Estimates, from a fitted model

For each compound: ML-estimated static relative permittivity; ML-estimated melting point [K]
La₁.₄₅Y₀.₅₅O₃ is 17.3, 2500
CaBaSeBr₆ is 7.9, 830
Sr₃Ta₂ZnO₉ is 32.2, 2100
Zn2Ru3O8 is 14.0, 1500
Zn₀.₂Sr₀.₈MnO₃ [Pnma] is 20.8, 1700
LuCo₂O₄ is 11.9, 2100
Y4Ta6GeP4O33 is 15.9, 1800
HoHCrO5 is 10.2, 1200
CoCl₃ is 5.4, 520
KSSnN is 10.1, 1100
Ba₂Ca₃Nb₄O₁₅ [P3̄m1] is 47.6, 1900
Ba₄DyAl₃S₁₀ is 12.5, 1600
K₂TiMo₃O₁₂ is 12.9, 1100
Rb₇Cr₄I₁₉ is 7.8, 800
Al0.93B0.07N is 9.6, 2300
NaTi₂PO₆ is 23.5, 1400
Sr₀.₇Ni₀.₃ZrO₃ is 24.3, 2400
Ca2SmPO6 is 14.3, 2100
Gd₂GeO₅ [C2/c] is 12.9, 2100
Zn₀.₉Fe₀.₁O is 9.3, 1900
Br₂O₇ is 5.4, 260
HoTiTaS₆ is 42.5, 1500
Ho₂NdClO₄ is 13.8, 2200
TbSb₃C₃RbClO₁₃ [Cc] is 11.3, 1000
LiP₂O₅ is 5.5, 820
SiAlZnHO₅ is 7.5, 1500
TmBr3 is 6.6, 1200
Bi₂FeS₄ is 36.3, 1100
Mo₀.₆₃PbW₀.₃₇O₄ is 27.7, 1300
Pb₃As₂Se₈ is 35.1, 840
Zr3Ti2(SrO3)5 is 77, 2600
GeIrO₄ [Pca2₁] is 15.1, 1500